# Machine-learning estimates for possibly hypothetical materials

ML-hybrid DFT (HSE06) gives orthorhombic Br1 O3 Rb1 (Pmn2<sub>1</sub>, No. 31) an ε<sub>∞</sub> of 2.60.

ML-hybrid DFT (HSE06) predicts that orthorhombic Ba1 Cu2 O4 Sr1 (Amm2, No. 38) has an ε<sub>∞</sub> of 4.32.